Machine-learning estimates, not calculations

{"formula": "alpha-quartz SiO2", "sg": "P3_221", "case": "(Ga(Si)–Ba(Si)) defect complex", "xc": "ML-predicted HSE", "binding energy Eb (isolated defects minus complex) for Ba(Si)^{+} + Ga(Si)^{0} -> (Ba(Si)–Ga(Si))^{+} [eV]": 1.89}
{"formula": "HfSiO4", "sg": "I4_1/amd", "case": "(Na(Hf)–La(Hf)) defect complex", "xc": "estimated HSE", "binding energy Eb (isolated defects minus complex) for La(Hf)^{-} + Na(Hf)^{-} -> (La(Hf)–Na(Hf))^{2-} [eV]": 0.02}
{"formula": "ordered Hf0.5Zr0.5O2", "sg": "Pc", "case": "(v(Hf)–W(Hf)) defect complex, alloy in an ordered configuration", "xc": "estimated HSE", "binding energy Eb (isolated defects minus complex) for W(Hf)^{-} + v(Hf)^{4-} -> (W(Hf)–v(Hf))^{5-} [eV]": -0.36}
{"formula": "β-Ga2O3", "case": "(C(i)–As(Ga)) defect complex", "xc": "estimated HSE", "binding energy Eb (isolated defects minus complex) for As(Ga)^{+} + C(i)^{+} -> (As(Ga)–C(i))^{2+} [eV]": 0.33}
{"formula": "zinc blende AlAs", "case": "(v(Al)–N(As)) defect complex", "xc": "ML-estimated HSE", "remark": "shallow levels aren't counted", "(-/2-) level relative to the valence band maximum [eV]": 1}
{"formula": "theta-Al2O3", "sg": "C2/m", "case": "Al on O's site next to P on O's site", "xc": "ML-estimated HSE", "remark": "shallow levels aren't counted", "(0/-) level relative to the valence band maximum [eV]": 5.19}
{"formula": "fcc Ir", "case": "F(i) migration", "xc": "ML-r²SCAN", "migration barrier [eV]": 1.35}
{"formula": "zinc blende CdTe", "case": "P(i) migration, singly positive", "xc": "ML-estimated HSE", "migration barrier [eV]": 0.75}
{"formula": "monoclinic HfO2", "sg": "P21/c", "case": "Ba on Hf's site next to Cu on Hf's site", "xc": "ML-estimated HSE", "binding energy Eb (isolated defects minus complex) for Ba(Hf)^{2-} + Cu(Hf)^{3-} -> (Ba(Hf)–Cu(Hf))^{5-} [eV]": -0.5}
{"formula": "SiC", "sg": "F-43m", "case": "Hf migration by the vacancy mechanism, 3C, on C's site, paired with a vacancy of C, charge 0", "xc": "estimated HSE", "migration barrier [eV]": 6}
{"formula": "tetragonal rutile SnO2", "case": "(Ti(Sn)–Cl(O)) defect complex", "xc": "estimated HSE", "binding energy Eb (isolated defects minus complex) for Cl(O)^{2+} + Ti(Sn)^{+} -> (Cl(O)–Ti(Sn))^{3+} [eV]": 0.32}
{"formula": "hexagonal BN", "case": "(Y(B)–Si(B)) defect complex", "xc": "ML-estimated HSE", "binding energy Eb (isolated defects minus complex) for EF at the VBM [eV]": -0.16}
{"formula": "GaSb", "sg": "F-43m", "case": "Na migration by the vacancy mechanism, zinc-blende, on Ga's site, paired with a vacancy of Ga, charge -1", "xc": "surrogate HSE", "migration barrier [eV]": 1.82}
{"formula": "C", "sg": "Fd-3m", "case": "(Cl(C)–Al(C)) defect complex", "xc": "estimated HSE", "binding energy Eb (isolated defects minus complex) for EF at the VBM [eV]": 3.19}
{"formula": "rutile TiO2", "case": "vacancy-mediated As diffusion on the O sublattice, singly negative", "xc": "estimated HSE", "migration barrier [eV]": 2.52}
{"formula": "zinc blende InP", "sg": "F-43m", "case": "(Sr(In)–Re(In)) defect complex", "xc": "surrogate HSE", "remark": "shallow levels aren't counted", "(0/-) level's depth below the conduction band minimum [eV]": 0.05}
{"formula": "Si2N2O", "sg": "Cmc21", "case": "P on O's site next to interstitial Co", "xc": "surrogate HSE", "binding energy Eb (isolated defects minus complex) for P(O)^{-} + Co(i)^{-} -> (P(O)–Co(i))^{2-} [eV]": -0.01}
{"formula": "wurtzite GaN", "case": "(Sr(Ga)–S(N)) defect complex", "xc": "surrogate HSE", "binding energy Eb (isolated defects minus complex) for S(N)^{+} + Sr(Ga)^{0} -> (S(N)–Sr(Ga))^{+} [eV]": 0.14}
{"formula": "c-Si", "case": "(Ni(i)–Ge(Si)) defect complex", "xc": "ML-HSE", "binding energy Eb (isolated defects minus complex) for Ge(Si)^{0} + Ni(i)^{0} -> (Ge(Si)–Ni(i))^{0} [eV]": -0.07}
{"formula": "ceria (CeO2)", "case": "(Si(Ce)–Na(Ce)) defect complex", "xc": "ML-HSE", "binding energy Eb (isolated defects minus complex) for Na(Ce)^{0} + Si(Ce)^{+} -> (Na(Ce)–Si(Ce))^{+} [eV]": 0.95}
{"formula": "InGaZnO4", "sg": "P2/m", "case": "Ba on Ga's site next to F on O's site, an ordered alloy", "xc": "surrogate HSE", "binding energy Eb (isolated defects minus complex) for Ba(Ga)^{+} + F(O)^{+} -> (Ba(Ga)–F(O))^{2+} [eV]": 0.36}
{"formula": "hexagonal La2O3", "sg": "P-3m1", "case": "interstitial La next to interstitial Mn", "xc": "surrogate HSE", "remark": "shallow levels aren't counted", "(3+/2+) level relative to the valence band maximum [eV]": 3.88}
{"formula": "cubic Y2O3", "case": "(Cu(i)–O(Y)) defect complex", "xc": "surrogate HSE", "binding energy Eb (isolated defects minus complex) for O(Y)^{0} + Cu(i)^{+} -> (O(Y)–Cu(i))^{+} [eV]": 1.47}
{"formula": "GeO2", "sg": "P42/mnm", "case": "Sr migration by the vacancy mechanism, rutile, on Ge's site, paired with a vacancy of Ge, charge -6", "xc": "estimated r²SCAN", "migration barrier [eV]": 2.57}
{"formula": "zircon-type ZrSiO4", "case": "(Li(Zr)–La(Si)) defect complex", "xc": "ML-HSE", "remark": "shallow levels aren't counted", "(-/2-) level relative to the valence band maximum [eV]": 2.04}
{"formula": "rhombohedral LaAlO3", "sg": "R-3c", "case": "(F(O)–Ag(La)) defect complex", "xc": "ML-predicted HSE", "binding energy Eb (isolated defects minus complex) for Ag(La)^{2-} + F(O)^{+} -> (Ag(La)–F(O))^{-} [eV]": 0.61}
{"formula": "zinc blende GaAs", "sg": "F-43m", "case": "(v(As)–Zr(Ga)) defect complex", "xc": "ML-predicted HSE", "binding energy Eb (isolated defects minus complex) for neutral pair from neutral constituents [eV]": 1.63}
{"formula": "wurtzite ZnO", "case": "(v(Zn)–Be(Zn)) defect complex", "xc": "ML-estimated HSE", "binding energy Eb (isolated defects minus complex) for Be(Zn)^{0} + v(Zn)^{+} -> (Be(Zn)–v(Zn))^{+} [eV]": 0.5}
{"formula": "GaP", "sg": "F-43m", "case": "N migration by the interstitial mechanism, zinc-blende, charge -1", "xc": "ML-predicted r²SCAN", "migration barrier [eV]": 1.46}
{"formula": "wurtzite AlN", "sg": "P6_3mc", "case": "(Nb(Al)–Ge(Al)) defect complex", "xc": "ML-predicted HSE", "remark": "shallow levels aren't counted", "(+/0) level relative to the valence band maximum [eV]": 4.3}
{"formula": "ZrO2", "sg": "P21/c", "case": "Zn migration by the interstitial mechanism, monoclinic, charge +2", "xc": "estimated r²SCAN", "migration barrier [eV]": 2.22}
{"formula": "bixbyite In2O3", "sg": "Ia-3", "case": "(Ni(i)–F(O)) defect complex", "xc": "estimated HSE", "binding energy Eb (isolated defects minus complex) for F(O)^{+} + Ni(i)^{+} -> (F(O)–Ni(i))^{2+} [eV]": -0.4}